ML estimates for materials that may not exist (not calculations).

Crystal; Symmetry; System; Theory; Remark; Result
NbTeI; C2/m; (100) surface; ML-r²SCAN+D4; -; work function 4.70 eV
Mg6GeSb; #129; (101) surface plane; ML-r²SCAN+rVV10; -; surface energy 0.75 J/m²
ZnSiO3; C2/c; F on O's site, in the growth that favours it most; ML-r²SCAN with HSE06 band edges; further charges may be stable; formation energy with Fermi level in mid gap -0.11 eV
BaCa3Ti4O12; P4/mmm; Ba migration by the vacancy mechanism, charge: 2, path: the easiest; ML-r²SCAN on a learned potential's paths; -; migration barrier 4.55 eV
Fe2BAl; #225; -; ML-r2SCAN; -; estimated band gap 0.00 eV
β-In0.25Ga1.75O3/β-Al1.25In0.25Ga0.5O3 on β-AlGaO3(010); -; -; an ML model of a dielectric-dependent hybrid with spin–orbit coupling; this method failed a lab check; electron barrier from the first layer into the second 1.04 eV
Rh2CuSn; #139; (001) surface plane; ML-r2SCAN; -; work function 4.42 eV
MgMnGe2O6; C2/c; (001) surface, from the bulk band edges; ML-HSE06; -; ionization potential 6.39 eV
Ca3La4B12N8O15; P31m; -; ML-HSE06; -; estimated band gap 4.80 eV
TiNbFe2Co4; #121; -; ML-r2SCAN; -; formation energy -0.15 eV per atom
glassy Ni0.6Si0.15N0.25; -; -; ML-r2SCAN; "a learned potential made the glass; the modulus is about 15% above a fully relaxed glass's"; Young's modulus 133 GPa
amorphous Sb48Te23Ag29; -; -; ML-r²SCAN+rVV10; a learned potential made the glass; density 7.01 g/cm³